Machine-learning estimates for known or invented materials (not calculations)

At the ML-r²SCAN+rVV10 level, bilayer Pb5S2I6 (remark: this method failed a lab check) shows a work of separation W_sep of 0.22 J/m2. At the ML-r²SCAN+rVV10 level, the MnBr2 bilayer (remark: this method failed a lab check) shows a work of separation W_sep of 0.20 J/m2. According to ML-r²SCAN+rVV10, bilayer VOBr2 (remark: this method failed a lab check) has a work of separation W_sep of 0.24 J/m2. According to ML-r²SCAN+rVV10, the AlTeI bilayer (remark: this method failed a lab check) has a work of separation W_sep of 0.19 J/m2. According to ML-r²SCAN+rVV10, the V3WSe8 bilayer (remark: this method failed a lab check) has a work of separation W_sep of 0.35 J/m2. According to ML-r²SCAN+rVV10, the Bi2TeSe2 bilayer (remark: this method failed a lab check) has a work of separation W_sep of 0.29 J/m2. At the ML-r²SCAN+rVV10 level, the Ti2PS2 bilayer (remark: this method failed a lab check) shows a work of separation W_sep of 0.37 J/m2. According to ML-r²SCAN+rVV10, bilayer TaCoTe4 (remark: this method failed a lab check) has a work of separation W_sep of 0.36 J/m2. At the ML-r²SCAN+rVV10 level, the YAgP2Se6 bilayer (remark: this method failed a lab check) shows a work of separation W_sep of 0.25 J/m2. At the ML-r²SCAN+rVV10 level, the CaHBr bilayer (remark: this method failed a lab check) shows a work of separation W_sep of 0.28 J/m2. According to ML-r²SCAN+rVV10, the TaReSe4 bilayer (remark: this method failed a lab check) has a work of separation W_sep of 0.35 J/m2. According to ML-r²SCAN+rVV10, the ThTe2 bilayer (remark: this method failed a lab check) has a work of separation W_sep of 0.26 J/m2. At the ML-r²SCAN+rVV10 level, the CuS bilayer (remark: this method failed a lab check) shows a work of separation W_sep of 0.38 J/m2. At the ML-r²SCAN+rVV10 level, the PdCl2 bilayer (remark: this method failed a lab check) shows a work of separation W_sep of 0.26 J/m2. At the ML-r²SCAN+rVV10 level, the CrCu2Se4 bilayer (remark: this method failed a lab check) shows a work of separation W_sep of 0.35 J/m2. At the ML-r²SCAN+rVV10 level, the PbBi2Se4 bilayer (remark: this method failed a lab check) shows a work of separation W_sep of 0.29 J/m2. According to ML-r²SCAN+rVV10, bilayer V5AlI2 (remark: this method failed a lab check) has a work of separation W_sep of 0.34 J/m2. According to ML-r²SCAN+rVV10, the SnSe bilayer (remark: this method failed a lab check) has a work of separation W_sep of 0.49 J/m2. At the ML-r²SCAN+rVV10 level, the RbC2N2H2S2Cl bilayer (remark: this method failed a lab check) shows a work of separation W_sep of 0.31 J/m2. According to ML-r²SCAN+rVV10, the Ta3SiTe6 bilayer (remark: this method failed a lab check) has a work of separation W_sep of 0.36 J/m2. At the ML-r²SCAN+rVV10 level, bilayer LuOI (remark: this method failed a lab check) shows a work of separation W_sep of 0.26 J/m2. According to ML-r²SCAN+rVV10, the CoFeSe4 bilayer (remark: this method failed a lab check) has a work of separation W_sep of 0.58 J/m2. According to ML-r²SCAN+rVV10, bilayer NaSbO2 (remark: this method failed a lab check) has a work of separation W_sep of 0.32 J/m2. According to ML-r²SCAN+rVV10, the Sr2CuSe2Cl2 bilayer (remark: this method failed a lab check) has a work of separation W_sep of 0.30 J/m2. At the ML-r²SCAN+rVV10 level, the Sr2FeO3I bilayer (remark: this method failed a lab check) shows a work of separation W_sep of 0.29 J/m2. At the ML-r²SCAN+rVV10 level, bilayer PtF(OBr) (remark: this method failed a lab check) shows a work of separation W_sep of 0.28 J/m2. According to ML-r²SCAN+rVV10, bilayer NbPdTe5 (remark: this method failed a lab check) has a work of separation W_sep of 0.36 J/m2. At the ML-r²SCAN+rVV10 level, the In2Si4O11 bilayer (remark: this method failed a lab check) shows a work of separation W_sep of 0.31 J/m2. According to ML-r²SCAN+rVV10, the PdAsSe bilayer (remark: this method failed a lab check) has a work of separation W_sep of 0.46 J/m2. At the ML-r²SCAN+rVV10 level, the B2S2O9 bilayer (remark: this method failed a lab check) shows a work of separation W_sep of 0.24 J/m2. At the ML-r²SCAN+rVV10 level, bilayer TaMg2TeSe (remark: this method failed a lab check) shows a work of separation W_sep of 0.38 J/m2. At the ML-r²SCAN+rVV10 level, the AlSiP3 bilayer (remark: this method failed a lab check) shows a work of separation W_sep of 0.35 J/m2.